Surrogate-model predictions for real and hypothetical materials (not calculations).

NaLuF4 (sodium lutetium fluoride) (Pbcn) was studied in ML-DD-r²SCANH with spin-orbit coupling, where its difference between the lowest direct and fundamental band gaps (E_dir − E_g) in DD-r2SCANH equals 0.003 eV.
Within ML-r²SCAN, Rh3PtSi2 (Pmc21) is found to have a visible light transmittance of a 10 nm film of 23.1 %.
A selenium antisite on the gallium site in CaGa2Se4 (calcium selenogallate) (Fddd) (growth conditions giving the lowest defect formation energy) was studied in ML-r²SCAN with HSE06 band edges (remark: further charges may be stable), where its E_f(q = +2, E_F = E_VBM) equals 0.55 eV.
Within ML-r²SCAN+rVV10 with HSE06 band edges, a gallium-for-tin substitution in As3 Mg2 P1 Sn2 (C2) (growth conditions giving the lowest defect formation energy) (remark: further charges may be stable) is found to have an E_f(q = 0, E_F = E_VBM) of 1.39 eV.
Al2 Ca1 Ge1 O6 (C2) was studied in ML-r²SCAN, where its conduction-band Fröhlich electron–phonon coupling constant equals 1.88.
Cu3 Mo1 O6 (Pa-3) was studied in ML-r²SCAN+U, where its E(lowest non-FM order) − E(FM) equals -9 meV per magnetic atom.
Au1 F6 Pd1 (P21/c) was studied in ML-r²SCAN, where its cohesive energy E_c equals 2.94 eV atom⁻¹.
Within ML-r²SCAN+rVV10, Ca1 F6 Sr2 (Immm) is found to have a ΔE(VB1–VB2) of 0.015 eV.
Within ML-r²SCAN, Mg1 O6 Sb1 Sr2 (Fm-3m) is found to have an estimated band gap in the presence of spin-orbit coupling of 0.01 eV.
Within ML-r²SCAN, PrAlO3 (Imma) (at 300 K) is found to have a phonon thermal conductivity κ_ph in grains of size 100 nm of 7.4 W/m·K.
Co6 Gd1 Hf2 La2 Zn1 (P31m) was studied in ML-r²SCAN, where its spectral width of the hyperbolic regime equals 0.000 eV.
Within ML-r²SCAN, Ba4 Bi3 In1 O12 (Im-3m) is found to have an imaginary part of the interband dielectric function at 1.25 eV of 1.04.